Machine-learning estimates, not calculations

| formula | symmetry | case | method | remark | result |
|---|---|---|---|---|---|
| alpha-Al2O3 | R-3c | interstitial Mn next to interstitial O | ML-predicted HSE06 | - | Eb (neutral defects, isolated defects minus complex) 3.23 eV |
| α-quartz SiO2 | P3221 | Ag on Si's site next to Be on Si's site | ML-predicted HSE06 | - | Eb (Ag_Si^-1 + Be_Si^-1 -> (Ag_Si-Be_Si)^-2, isolated defects minus complex) 1.24 eV |
| diamond (C) | - | cobalt-gold pair (Co_i–Au_C) | ML-HSE06 | shallow levels aren't counted | charge-state transition level (+1/0) referenced to the VBM 0.92 eV |
| Si | - | gallium-beryllium pair (GaSi–BeSi) | ML-estimated HSE06 | shallow levels aren't counted | charge-state transition level (−2/−3) referenced to the VBM 0.95 eV |